Predictions of a model fitted to DFT for real and hypothetical materials (not simulated directly):

[ML-r2SCAN meta-GGA] Ag2Cu2BaSbP2 [P3m1, no. 156]: bare plasma frequency ω_pl = 3.96 eV
[ML-r2SCAN meta-GGA] NiCo2Zr [Cmcm, no. 63]: bare plasma frequency ω_pl = 2.86 eV
[ML-r2SCAN meta-GGA] Ga2AgRhCa [P4/nmm, no. 129]: bare plasma frequency ω_pl = 4.87 eV
[ML-r2SCAN, from the Fermi surface] ZrSc3N [C2/m, no. 12]: direction-averaged plasma frequency = 1.98 eV
[ML-r2SCAN meta-GGA] Ba2Pd2Sn [Fdd2]: bare plasma frequency ω_pl = 0.80 eV
[ML-r2SCAN meta-GGA] Zn4Mg4Ca3 [Immm, no. 71]: bare plasma frequency ω_pl = 4.91 eV
[ML-r2SCAN meta-GGA] FeCo3Au2 [P4/mmm]: bare plasma frequency ω_pl = 6.09 eV
[ML-r2SCAN+rVV10] NiLa4SeS2 [P2/m, no. 10]: bare plasma frequency ω_pl = 2.38 eV
[ML-r2SCAN meta-GGA] ZnAu2SrSi [I-4m2, no. 119]: bare plasma frequency ω_pl = 5.28 eV
[ML-r2SCAN meta-GGA] Cu3Cd2Zr2Mg29Y2 [P-6m2, no. 187]: bare plasma frequency ω_pl = 2.88 eV
[ML-r2SCAN meta-GGA] Al2Zn3 [R-3m, no. 166]: bare plasma frequency ω_pl = 9.87 eV
[ML-r2SCAN meta-GGA] BaY2Li6 [P-3]: bare plasma frequency ω_pl = 2.12 eV